Rough figures, taken from calculations and perturbed at random

{"compound": "alpha-quartz SiO2", "system": "complex of one C atom in place of a host O atom and Ge occupying one Si site at nearest-neighbour separation", "method": "approximate HSE06", "remark": "C_O–Ge_Si can rearrange into a lower defect", "transition level above valence band (0/-1) [eV]": 5.27}
{"compound": "bixbyite Sc2O3", "system": "vacancy of O next to a vacancy of O", "method": "approximate HSE06", "remark": "at or just beyond a band edge in HSE06", "energy of the -1/-2 transition above the valence band top [eV]": 5.81}
{"compound": "diamond cubic Si", "system": "As_Si substitutional defect and substitutional As on the Si site on neighbouring sites", "method": "approximate HSE06", "transition level above valence band (+1/0) [eV]": 0.59}
{"compound": "4H-SiC", "space_group": "P63mc", "system": "Ti_Si substitution", "method": "approximate HSE06", "thermodynamic 0/-1 level above the valence band [eV]": 3.05}
{"compound": "α-Al2O3", "space_group": "R-3c", "system": "nearest-neighbor pair of an O atom at an interstitial site and C replacing an Al atom", "method": "approximate HSE06", "ε(+1/-1) referenced to the valence band edge [eV]": 2.77}
{"compound": "monoclinic HfO2", "system": "C_O-Sr_Hf complex", "method": "approximate HSE06", "transition level above valence band (-3/-4) [eV]": 4.03}
{"compound": "Hf0.5Zr0.5O2 in hafnia's polar orthorhombic form, with Hf and Zr in alternate (001) planes", "system": "Y_Hf-Y_Hf complex", "method": "approximate HSE06", "remark": "the host may rearrange around Y_Hf–Y_Hf(+1)", "(+1/0) level measured from the valence band maximum [eV]": 0.53}
{"compound": "monoclinic ZrO2", "system": "Y substituting for Zr with Sr substituting for Zr as its nearest neighbour", "method": "approximate HSE06", "remark": "the host may rearrange around Sr_Zr–Y_Zr(0); the host may rearrange around Sr_Zr–Y_Zr(-1)", "(0/-1) level measured from the valence band maximum [eV]": 0.96}
{"compound": "Si2N2O", "space_group": "Cmc21", "system": "F substituting for O paired with P at a Si site", "method": "approximate HSE06", "+2/+1 charge-state transition energy above the VBM [eV]": 2.4}
{"compound": "quartz-type GeO2", "system": "Si occupying one Ge site immediately neighbouring P occupying one Ge site", "method": "approximate HSE06", "remark": "P_Ge–Si_Ge(-1) has rearranged away from the named sites; the host may rearrange around P_Ge–Si_Ge(-1)", "+1/-1 thermodynamic level (from VBM) [eV]": 5.24}
{"compound": "wurtzite BeO", "space_group": "P63mc", "system": "complex of an extra H atom between lattice sites and one H atom in an interstitial position at nearest-neighbour separation", "method": "approximate HSE06", "+2/0 ionization level above the VBM [eV]": 3.87}
{"compound": "BN", "space_group": "F-43m", "system": "O on N's site next to S on N's site", "method": "approximate HSE06", "transition level above valence band (+2/0) [eV]": 4.38}
{"compound": "zinc-blende GaAs", "space_group": "F-43m", "system": "one Mg atom in place of a host Ga atom directly beside O occupying one As site", "method": "approximate HSE06", "-1/-2 charge-state transition energy above the VBM [eV]": 1.34}
{"compound": "rock-salt MgO", "system": "nearest-neighbour pair of Sc occupying one Mg site and Sc at a site normally held by Mg", "method": "approximate HSE06", "energy of the +2/+1 transition above the valence band top [eV]": 4.74}
{"compound": "monoclinic Ga2O3", "system": "C in place of one O atom", "method": "approximate HSE06", "remark": "C_O(+5) may not be converged", "ε(+5/+4) above the valence band maximum [eV]": 0.75}
{"compound": "zinc-blende InP", "space_group": "F-43m", "system": "substitutional Se on the P site directly beside P on the In sublattice", "method": "approximate HSE06", "remark": "at or just beyond a band edge in HSE06", "transition level above valence band (+3/+2) [eV]": 0.36}
{"compound": "bixbyite In2O3", "system": "complex of substitutional Zr on the In sublattice and an O interstitial", "method": "approximate HSE06", "+1/-1 thermodynamic level (from VBM) [eV]": 1.94}
{"compound": "wurtzite AlN", "system": "S on N's site next to Zr on Al's site", "method": "approximate HSE06", "transition level above valence band (+1/0) [eV]": 4.34}
{"compound": "wurtzite GaN", "space_group": "P63mc", "system": "Ga vacancy paired with O occupying one N site at nearest-neighbour distance", "method": "approximate HSE06", "energy of the +1/0 transition above the valence band top [eV]": 0.97}
{"compound": "2H-MoS2", "space_group": "P63/mmc", "system": "C_S-V_S complex", "method": "approximate HSE06", "(0/-1) level measured from the valence band maximum [eV]": 0.9}
{"compound": "2H-WSe2", "space_group": "P63/mmc", "system": "nearest-neighbor pair of substitutional nitrogen on the selenium sublattice and molybdenum substituting for tungsten", "method": "approximate HSE06", "transition level above valence band (0/-1) [eV]": 0.54}
{"compound": "rhombohedral perovskite LaAlO3", "system": "Ca on La's site next to a vacancy of Al", "method": "approximate HSE06", "remark": "the host may rearrange around Ca_La–v_Al(0)", "ε(0/-4) − E_V [eV]": 1.83}
{"compound": "HfSiO4", "space_group": "I41/amd", "system": "La substituting for Hf", "method": "approximate HSE06", "+1/0 level, VBM-referenced [eV]": -0.27}